Properties predicted by machine learning for real and hypothetical materials (not first-principles results).

ML-r²SCAN, quasi-harmonic to first order run on orthorhombic ScGdO3 finished: average linear CTE at 300 K (r2SCAN) = 8 ppm/K
ML-r²SCAN, quasi-harmonic to first order run on Zr13Sc3CuAg (space group P4/mmm, tetragonal) finished: average linear CTE at 300 K (r2SCAN) = 9 ppm/K
ML-r²SCAN, quasi-harmonic to first order run on MgSi2Ni2PdO9 (space group Cmcm, orthorhombic) finished: average linear CTE at 300 K (r2SCAN) = 6 ppm/K
ML-r²SCAN, quasi-harmonic to first order run on Hf8Al4Zn9Te8Pd4 (space group R3m, rhombohedral) finished: average linear CTE at 300 K (r2SCAN) = 9 ppm/K
ML-r2SCAN meta-GGA run on Lu2TeO6 (lutetium tellurate) (space group P42/mnm, tetragonal) finished: orientation-averaged linear expansion coefficient α(300 K) = 4 ppm/K
ML-r²SCAN, quasi-harmonic to first order run on AgMn3(BO3)4 (space group R32, rhombohedral) finished: average linear CTE at 300 K (r2SCAN) = 6 ppm/K
ML-r²SCAN, quasi-harmonic to first order run on Pt2Si5 (space group Fmmm, orthorhombic) finished: average linear CTE at 300 K (r2SCAN) = 8 ppm/K
ML-r²SCAN, quasi-harmonic to first order run on ordered VW0.8Mo0.2 (space group P4/mmm, tetragonal) finished: average linear CTE at 300 K (r2SCAN) = 6 ppm/K
ML-r²SCAN+U run on Fe8Cu4Tc2W2O21 (space group R3c) finished: orientation-averaged linear expansion coefficient α(300 K) = 7 ppm/K
ML-r²SCAN, quasi-harmonic to first order run on La6Mg23Si (space group Fm-3m) finished: average linear CTE at 300 K (r2SCAN) = 16 ppm/K
ML-r²SCAN, quasi-harmonic to first order run on Sn2Ge (space group Cmcm, orthorhombic) finished: average linear CTE at 300 K (r2SCAN) = 9 ppm/K
ML-r2SCAN meta-GGA run on Hf21Sc3Al8Zn8 (space group C2/m, monoclinic) finished: orientation-averaged linear expansion coefficient α(300 K) = 9 ppm/K
ML-r²SCAN+U run on TiIrO4 (space group I41md, tetragonal) finished: orientation-averaged linear expansion coefficient α(300 K) = 4 ppm/K
ML-r²SCAN+rVV10 run on Ba12InRu3O4 (space group Cmmm, orthorhombic) finished: orientation-averaged linear expansion coefficient α(300 K) = 15 ppm/K
ML-r²SCAN, quasi-harmonic to first order run on Pb3GeSe5 (space group P21, monoclinic) finished: average linear CTE at 300 K (r2SCAN) = 18 ppm/K
ML-r2SCAN meta-GGA run on FeHf3 (space group Pm-3m) finished: orientation-averaged linear expansion coefficient α(300 K) = 8 ppm/K
ML-r2SCAN meta-GGA run on Gd2SiO5 (space group P21/c) finished: orientation-averaged linear expansion coefficient α(300 K) = 7 ppm/K
ML-r2SCAN meta-GGA run on AgGaSeTe (space group I212121, orthorhombic) finished: orientation-averaged linear expansion coefficient α(300 K) = 7 ppm/K
ML-r²SCAN+rVV10 run on Hf8SnSbP4 (space group P3m1) finished: orientation-averaged linear expansion coefficient α(300 K) = 8 ppm/K
ML-r²SCAN, quasi-harmonic to first order run on RaSrMgF6 (space group P4/mmm, tetragonal) finished: average linear CTE at 300 K (r2SCAN) = 18 ppm/K
ML-r²SCAN, quasi-harmonic to first order run on BaLaGa3O7 (space group Cmm2, orthorhombic) finished: average linear CTE at 300 K (r2SCAN) = 8 ppm/K
ML-r²SCAN, quasi-harmonic to first order run on ScTi3B8 (space group P6/mmm, hexagonal) finished: average linear CTE at 300 K (r2SCAN) = 5 ppm/K
ML-r²SCAN, quasi-harmonic to first order run on Sc3Ni4Sn2Si2 (space group Immm) finished: average linear CTE at 300 K (r2SCAN) = 11 ppm/K
ML-r2SCAN meta-GGA run on C23H38N2O (space group C2) finished: orientation-averaged linear expansion coefficient α(300 K) = 27 ppm/K
ML-r²SCAN, quasi-harmonic to first order run on LiTa3S8 (space group P21/c, monoclinic) finished: average linear CTE at 300 K (r2SCAN) = 17 ppm/K
ML-r2SCAN meta-GGA run on SrZnSi (space group P1) finished: orientation-averaged linear expansion coefficient α(300 K) = 14 ppm/K
ML-r2SCAN meta-GGA run on Ca2SnC6O6N6 (space group R-3, rhombohedral) finished: orientation-averaged linear expansion coefficient α(300 K) = 14 ppm/K
ML-r²SCAN, quasi-harmonic to first order run on LuGaTeO6 (space group P312, trigonal) finished: average linear CTE at 300 K (r2SCAN) = 5 ppm/K
ML-r²SCAN, quasi-harmonic to first order run on PbPt3O6 (space group Immm, orthorhombic) finished: average linear CTE at 300 K (r2SCAN) = 7 ppm/K
ML-r2SCAN meta-GGA run on La3Ga6BRuRh6 (space group R3m, rhombohedral) finished: orientation-averaged linear expansion coefficient α(300 K) = 10 ppm/K
ML-r2SCAN meta-GGA run on LiV7O16 (space group P21/m, monoclinic) finished: orientation-averaged linear expansion coefficient α(300 K) = 8 ppm/K
ML-r²SCAN, quasi-harmonic to first order run on LiTi3N4 (space group R-3m, rhombohedral) finished: average linear CTE at 300 K (r2SCAN) = 12 ppm/K